Estimates, from a fitted model

# ML-estimated E_g [electron volts]; ML-estimated bulk modulus [gigapascals]; ML-estimated formation enthalpy [eV/atom]; ML-estimated highest Γ-point phonon frequency [cm⁻¹]
CoSn6Te4O19: 2.97 90 -1.54 790
InO6SbSr1.98Ba0.02: 4.00 150 -2.52 770
LaAgSe4: 1.33 48 -1.04 230
SrTbCuS3: 2.43 62 -1.92 290
Ca3Si0.4Ge0.6O: 0.81 67 -1.69 400
Na0.98Li0.02Br [Fm-3m]: 6.97 21 -1.87 150
AlP0.8As0.2Ge2O8: 5.92 47 -2.39 1200
Li1.1Cu0.9ZnSnS4: 1.90 56 -0.84 410